# Machine-learning estimates for materials that may not exist (not calculations)

Task: estimate the ML-r2SCAN+rVV10 result for a (010) slab of PdScGeN3 [C222_1].
Answer: ionization energy 5.07 eV

Task: estimate the ML-r²SCAN result for the La-Cu-Au compound La2Cu3Au2 [C2/m].
Answer: shear modulus 22.6 GPa

Q: What does an ML model of a dielectric-dependent hybrid + spin-orbit coupling give for BaTiO3/LaSc0.25In0.75O3 on BaTiO3(001) (remark: this method failed a lab check)?
A: The electron barrier from the first layer into the second is 2.21 eV.

Q: What does ML-r²SCAN give for the radium yttrium oxide Ra3Y4O9 [R-3]?
A: The formation energy is -3.41 eV/atom.

Q: What does ML-r²SCAN give for BiW2S4Cl2F [P1]?
A: The shear modulus is 12.8 GPa.

Task: estimate the ML-r²SCAN result for the Pd-Rh-In compound Pd5RhIn2 [Pbam].
Answer: plasma frequency 4.04 eV

Q: What does ML-r2SCAN+rVV10 with HSE06 band edges give for an Y2MoO6(010) [C2/c]/KNbO3(100) [Amm2] stack?
A: The valence offset (film less substrate) is 0.19 eV.

Task: estimate the ML-HSE06+D3 result for KBaAsO4 [Pnma].
Answer: electronic permittivity 2.80

Task: estimate the ML-r²SCAN result for the (010) surface of Ni4Pt2Ge [P1].
Answer: adsorption energy of C by r2SCAN 2.26 eV

Q: What does an ML model of a dielectric-dependent hybrid + spin-orbit coupling give for β-Al0.75Ga1.25O3/β-AlGaO3 on β-In0.25Ga1.75O3(001) (remark: this method failed a lab check)?
A: The electron barrier from the first layer into the second is 0.25 eV.

Task: estimate the ML-r2SCAN with HSE06 band edges result for Ca-site Cr in calcium platinum tin oxide Ca2PtSnO6 [P2_1/c] (remark: further charges may be stable).
Answer: transition level above valence band (0/-1) 2.75 eV

Q: What does ML-r2SCAN+rVV10 give for an Al(001) coating on ZrSiO4(101) (remark: this method failed a lab check)?
A: The work of separation is 1.20 J/m².

Q: What does ML-r2SCAN+rVV10 give for Cs8Sb2Te [Immm]?
A: The hole mass is 1.66 m_e.

Q: What does ML-r²SCAN give for a neutral Si vacancy in Au3Si [Pmmn] (Si-rich)?
A: The formation energy is -0.02 eV.

Q: What does ML-HSE06 + spin-orbit coupling give for Ge0.3125Si0.6875/Ge0.53125Si0.46875, coherently strained to (001)-oriented Ge (remark: this method failed a lab check)?
A: The hole barrier from the first layer into the second is -0.10 eV.

Q: What does ML-HSE06 give for AcSm(BO3)2 [R-3] (remark: 4f levels left out)?
A: The predicted band gap is 6.45 eV.

Task: estimate the ML-r²SCAN result for the Al–Ni exchange defect in Y-Ni-Al compound Y2Ni3Al9 [Cmcm] (charge: 0).
Answer: energy to exchange two nearby atoms 1.33 eV

Q: What does ML-r2SCAN with HSE06's shift give for P0.6Al0.28B0.12O1.185N0.61 glass (remark: a learned potential made the glass; this method failed a lab check)?
A: The predicted Tauc gap is 5.60 eV.

Q: What does ML-r²SCAN give for the Ca-Pt-Sn compound Ca7Pt4Sn13 [P4/m]?
A: The plasma frequency is 2.76 eV.

Q: What does ML-r²SCAN give for a (11-2) slab of lead hafnium oxide PbHf2O5 [P2_1/c]?
A: The ionization energy is 5.93 eV.

Q: What does ML-r²SCAN give for a neutral vacant Ba site in Ba-Rh-Zn compound BaRh4Zn2 [I4/mmm] (Ba-rich)?
A: The formation energy is 2.50 eV.

Q: What does ML-r²SCAN give for the Sb/GaAs(100) interface?
A: The interface energy is 0.61 J/m².

Task: estimate the ML-r²SCAN result for a neutral vacant Ge site in copper metagermanate [R-3] (Ge-rich).
Answer: formation energy 9.30 eV

Q: What does ML-r2SCAN+rVV10 with HSE06 band edges give for O-site N in calcium molybdenum tungsten oxide CaMoWO6 [P2_12_12] (remark: further charges may be stable)?
A: The transition level above valence band (0/-1) is 0.99 eV.